Surrogate-model predictions

When substitutional Bi next to an interstitial Cr atom in elemental silicon is calculated with surrogate DFT-HSE06, the binding energy of the complex for neutral defects (positive means attraction) is 0.26 eV.